Machine-learning estimates, not calculations

We ran ML-estimated r2SCAN+rVV10 on the chalcopyrite CuAlTe2 (110)/tetragonal BaTiO3 (210) interface and found that its interfacial work of separation is 1.14 J m-2.

We ran ML-estimated r2SCAN+rVV10 on the fcc Ag (111)/orthorhombic Mo2C (010) interface and found that its interfacial work of separation is 2.76 J m-2.

We ran ML-estimated r2SCAN+rVV10 on I41/amd Sn(100) on Fd-3m CoAl2O4(110) (remark: this method failed a lab check: work of separation) and found that its interfacial work of separation is 0.88 J m-2.

We ran ML-estimated r2SCAN+rVV10 on CuZn (110) on a PdSi (111) (MnP type) substrate (remark: this method has passed no lab check, and failed one on pairs that react) and found that its interfacial work of separation is 2.38 J m-2.

We ran ML-estimated r2SCAN+rVV10 on the B2 HoRh (110)/scheelite CaWO4 (101) interface (remark: this method failed a lab check: work of separation) and found that its interfacial work of separation is 1.29 J m-2.

When Fm-3m TiN(100) on Pm-3m CsAu(100) is calculated with ML-estimated r2SCAN+rVV10 (remark: this method failed a lab check: work of separation), the interfacial work of separation is 0.68 J m-2.

When the spinel Mg2GeO4 (110)/hexagonal CuAlO2 (10-10) interface is calculated with ML-estimated r2SCAN+rVV10, the interfacial work of separation is 1.01 J m-2.

We ran ML-estimated r2SCAN+rVV10 on Ca(111) on TiO2-ended SrTiO3(001) (cubic perovskite structure) (remark: this method failed a lab check: a work of adhesion's change between two substrates) and found that its interfacial work of separation is 2.44 J m-2.

When the orthorhombic MoP2 (010)/tetragonal SrMoO4 (101) interface is calculated with ML-estimated r2SCAN+rVV10 (remark: this method failed a lab check: work of separation), the interfacial work of separation is 0.35 J m-2.

When Pm-3n Mo3Si(110) on Fd-3m YNi2(110) is calculated with ML-estimated r2SCAN+rVV10, the interfacial work of separation is 5.2 J m-2.

We ran ML-estimated r2SCAN+rVV10 on the hexagonal Pt2Si3 (10-10)/orthorhombic YGe3 (010) interface and found that its interfacial work of separation is 2.56 J m-2.

When the cubic V3Sb (110)/CsCl-type YbPd (110) interface is calculated with ML-estimated r2SCAN+rVV10, the interfacial work of separation is 3.12 J m-2.

When CuAu (101) on a Mo2N (101) (anti-anatase type) substrate is calculated with ML-estimated r2SCAN+rVV10 (remark: this method has passed no lab check, and failed one on pairs that react), the interfacial work of separation is 2.68 J m-2.

When the cubic ScPt (110)/L10 MnPt (101) interface is calculated with ML-estimated r2SCAN+rVV10, the interfacial work of separation is 3.02 J m-2.

We ran ML-estimated r2SCAN+rVV10 on the tetragonal CoSn2 (100)/hexagonal AlB2 (0001) interface and found that its interfacial work of separation is 1.43 J m-2.

We ran ML-estimated r2SCAN+rVV10 on the fluorite-type PrH2 (111)/tetragonal Ta2Si (112) interface and found that its interfacial work of separation is 2.36 J m-2.

We ran ML-estimated r2SCAN+rVV10 on the cubic AcH2 (111)/α-Ti3SiC2 (0001) interface and found that its interfacial work of separation is 2.2 J m-2.

When the orthorhombic FeP2 (101)/cubic Cu3TaSe4 (100) interface is calculated with ML-estimated r2SCAN+rVV10, the interfacial work of separation is 1.08 J m-2.

We ran ML-estimated r2SCAN+rVV10 on Fd-3m Si(110) on Fm-3m Mg2Ge(110) and found that its interfacial work of separation is 1.86 J m-2.

We ran ML-estimated r2SCAN+rVV10 on the cubic LaMg2 (100)/tetragonal MgSiAs2 (101) interface (remark: this method failed a lab check: work of separation) and found that its interfacial work of separation is 1.87 J m-2.

We ran ML-estimated r2SCAN+rVV10 on the hexagonal LaBr3 (10-10)/rhombohedral RbPrSe2 (0001) interface and found that its interfacial work of separation is 0.4 J m-2.

We ran ML-estimated r2SCAN+rVV10 on the cubic ZnGa2O4 (110)/cubic BAs (110) interface and found that its interfacial work of separation is 1.97 J m-2.

We ran ML-estimated r2SCAN+rVV10 on the hexagonal Ho (0001)/1T-PtTe2 (0001) interface and found that its interfacial work of separation is 2.17 J m-2.

We ran ML-estimated r2SCAN+rVV10 on the Ruddlesden-Popper Ba2ZrS4 (001)/SiO2 (100) (I-42d) interface and found that its interfacial work of separation is 1.7 J m-2.

We ran ML-estimated r2SCAN+rVV10 on the tetragonal K2UO4 (001)/tetragonal MgF2 (100) interface and found that its interfacial work of separation is 0.28 J m-2.

When the orthorhombic BaPbO3 (121)/hexagonal Al5C3N (0001) interface is calculated with ML-estimated r2SCAN+rVV10, the interfacial work of separation is 1.52 J m-2.

We ran ML-estimated r2SCAN+rVV10 on Pm-3m NbRh3(111) on C2/c ZnSiO3(100) (remark: this method failed a lab check: work of separation) and found that its interfacial work of separation is 1.94 J m-2.

We ran ML-estimated r2SCAN+rVV10 on Pm-3m TbZn(110) on R-3 BaSnF6(01-12) (remark: this method failed a lab check: work of separation) and found that its interfacial work of separation is 2.51 J m-2.

When I4/mcm Hf2Ge(112) on Fm-3m Ni(111) is calculated with ML-estimated r2SCAN+rVV10, the interfacial work of separation is 3.89 J m-2.

When the hexagonal NbSi2 (10-10)/hexagonal Ho (0001) interface is calculated with ML-estimated r2SCAN+rVV10, the interfacial work of separation is 3.5 J m-2.

We ran ML-estimated r2SCAN+rVV10 on Fm-3m NbC(100) on Pnnm NiSb2(010) and found that its interfacial work of separation is 1 J m-2.

We ran ML-estimated r2SCAN+rVV10 on the tetragonal FePt (101)/cubic BP (110) interface (remark: this method failed a lab check: work of separation) and found that its interfacial work of separation is 2.89 J m-2.